Machine-learning estimates, not calculations

Sr$_{2}$Nb$_{5}$O$_{9}$(001) on top of KH(100) by surrogate r2SCAN+rVV10 (remark: this method failed a lab check: work of separation) → work of separation 1.8 J/m²
Fm-3m YB12(110) on Pm-3n W(100) by surrogate r2SCAN+rVV10 → work of separation 5.2 J/m²
ScPt(110) on top of AgTcO$_{4}$(112) by surrogate r2SCAN+rVV10 (remark: this method failed a lab check: work of separation) → work of separation 2.9 J/m²
Bi$_{2}$Se$_{3}$(0001) on top of hexagonal MoS$_{2}$(0001) by surrogate r2SCAN+rVV10 → work of separation 0.2 J/m²